Predictions of a model fitted to DFT for materials that may not exist.

Calculations on Ca₂YAg₅S₆ (space group I4cm, tetragonal) with ML-r2SCAN yield a maximum ω_LO(Γ) of 347 cm^-1.
With ML-r2SCAN+rVV10, we obtain for RaCeSe3 (space group Pnma) an estimated direct band gap with SOC of 0.67 eV.